Estimated by a model fitted to DFT

Formula  Theory  Remark  Result
SrNbO3(100)/NbFeSb(110) interface  ML-estimated r2SCAN+rVV10  this method failed a lab check: work of separation  work per unit area to separate the interface into two free surfaces 2.46 J m-2
Au(100)/LaZn(110) interface  ML-estimated r2SCAN+rVV10  -  work per unit area to separate the interface into two free surfaces 2.88 J m-2
Mo5Ge3(101)/YTaO4(001) interface  ML-estimated r2SCAN+rVV10  this method failed a lab check: work of separation  work per unit area to separate the interface into two free surfaces 1.66 J m-2
NiSi2(111)/YPO4(110) interface  ML-estimated r2SCAN+rVV10  this method failed a lab check: work of separation  work per unit area to separate the interface into two free surfaces 0.54 J m-2
P63/mmc Pt2B(0001) on R-3 BaSnF6(11-20)  ML-estimated r2SCAN+rVV10  this method failed a lab check: work of separation  work per unit area to separate the interface into two free surfaces 0.41 J m-2
Sn(100)/NbPd3(101) interface  ML-estimated r2SCAN+rVV10  -  work per unit area to separate the interface into two free surfaces 2.9 J m-2
hexagonal YSi2(10-10)/SrHfO3(010) interface  ML-estimated r2SCAN+rVV10  this method failed a lab check: work of separation  work per unit area to separate the interface into two free surfaces 1.23 J m-2
La4Ti3O12(01-12)/CrBr3(0001) interface  ML-estimated r2SCAN+rVV10  -  work per unit area to separate the interface into two free surfaces 0.38 J m-2
Fm-3m Cu(110) on P-4m2 CdZnTe2(001) [zincblende (100)]  ML-estimated r2SCAN+rVV10  this method failed a lab check: work of separation  work per unit area to separate the interface into two free surfaces 1.25 J m-2
V2C(010)/Al2TiO5(010) interface  ML-estimated r2SCAN+rVV10  this method failed a lab check: work of separation  work per unit area to separate the interface into two free surfaces 2.06 J m-2
tetragonal GeO2(100)/MgGeAs2(110) interface  ML-estimated r2SCAN+rVV10  -  work per unit area to separate the interface into two free surfaces 0.68 J m-2
Sn(110)/NdHg(110) interface  ML-estimated r2SCAN+rVV10  -  work per unit area to separate the interface into two free surfaces 1.69 J m-2
Im-3m Nb(111) on P63/mmc PdTe(10-10)  ML-estimated r2SCAN+rVV10  -  work per unit area to separate the interface into two free surfaces 3.23 J m-2
P6/mmm LaGa2(0001) on Pnma Co2Si(001)  ML-estimated r2SCAN+rVV10  -  work per unit area to separate the interface into two free surfaces 3.32 J m-2
Nb2Se3(10-1)/Os(10-10) interface  ML-estimated r2SCAN+rVV10  -  work per unit area to separate the interface into two free surfaces 1.73 J m-2
I4/mmm NbPd3(112) on I4/mmm TiH2(101)  ML-estimated r2SCAN+rVV10  -  work per unit area to separate the interface into two free surfaces 2.85 J m-2
P6/mmm TaB2(10-11) on Fd-3m ZnRh2O4(110)  ML-estimated r2SCAN+rVV10  this method failed a lab check: work of separation  work per unit area to separate the interface into two free surfaces 3.09 J m-2
Fd-3m LaRh2(100) on Pm-3n Nb3Te(100)  ML-estimated r2SCAN+rVV10  -  work per unit area to separate the interface into two free surfaces 4.31 J m-2
ZrTe2(0001)/In(101) interface  ML-estimated r2SCAN+rVV10  -  work per unit area to separate the interface into two free surfaces 0.5 J m-2
CrO2(110)/BiCuS2(001) interface  ML-estimated r2SCAN+rVV10  this method failed a lab check: work of separation  work per unit area to separate the interface into two free surfaces 1.03 J m-2
film of TiAl(101) on YPO4(100)  ML-estimated r2SCAN+rVV10  this method failed a lab check: a work of adhesion's change between two substrates  reversible work per unit area to separate the interface into two free surfaces 0.98 J m-2
TaNi2(112)/RbCl(100) interface  ML-estimated r2SCAN+rVV10  this method failed a lab check: work of separation  work per unit area to separate the interface into two free surfaces 1.19 J m-2
YH2(111)/HgIn(01-12) interface  ML-estimated r2SCAN+rVV10  -  work per unit area to separate the interface into two free surfaces 1.31 J m-2
ScSi(111)/AlSb(110) interface  ML-estimated r2SCAN+rVV10  this method failed a lab check: work of separation  work per unit area to separate the interface into two free surfaces 1.23 J m-2